# Estimates from a network trained on simulations for possibly hypothetical materials (not first-principles results)

Compound  Symmetry  System  Theory  Remark  Result
non-crystalline Pb57Ge11S32  -  -  ML-r2SCAN+rVV10  a learned potential made the glass  density 7.3 g/cm³
CrAsSe3S  C2/m  -  ML-r2SCAN+rVV10  -  shear modulus 18 GPa
Li2HPO3·H2O  P21/c  -  ML-HSE  -  electronic permittivity 2.3
S26H46Ag2  P-1  -  ML-r2SCAN+rVV10  -  formation energy -0.2 eV/atom
K2LiSi4As5Te2  Cmc21  As interstitial  ML-HSE  further charges may be stable  transition level above valence band (+1/0) 0.7 eV
non-crystalline Hf0.43Si0.29B0.28O0.656N0.802  -  -  ML-r2SCAN+rVV10  a learned potential made the glass  density 6.2 g/cm³
amorphous Hf78Si22 oxide  -  -  ML-r2SCAN+rVV10  a learned potential made the glass  density 7.8 g/cm³
Sr2Cu4GeSb3  Pm  -  ML-r2SCAN+rVV10  -  predicted band gap 0.0 eV
amorphous Sb97Na3 oxide  -  -  ML-r2SCAN+rVV10  a learned potential made the glass  density 5.6 g/cm³
monolayer PdS2 on Ni(110)  -  -  ML-r2SCAN+rVV10  -  unrelaxed work of separation 2.6 J/m²
tungsten containing dissolved tin at 850 kelvin  -  -  ML-r²SCAN  -  free energy of segregation to grain boundaries -1.5 eV
ML Sb2Te3 supported on Sb (0001)  -  -  ML-r2SCAN+rVV10 with HSE06 band edges  this method failed a lab check  electron barrier -0.2 eV
BaSrTeO5(102)  Pnma  from the bulk band edges  ML-r²SCAN  -  ionization potential 5.1 eV
Pt2Ga3/Ga2AsP (001) stack  -  -  ML-r²SCAN  -  interface energy 0.9 J/m²
Al4GeO8  C2/m  Ge interstitial  ML-DD-RSH-CAM  further charges may be stable  transition level above valence band (0/-1) 7.1 eV
Al2BTeO3  Immm  -  ML-r²SCAN  -  electronic permittivity 4.7